Crystal & Space group & Method & Estimated E$_{gap}$ [eV] \\
\hline
PuBa$_2$PoO$_6$ & No. 2 & ML-r2SCAN+U & 1.30 \\
GaNiFeNb & No. 25 & ML-r2SCAN+rVV10 & 0.00 \\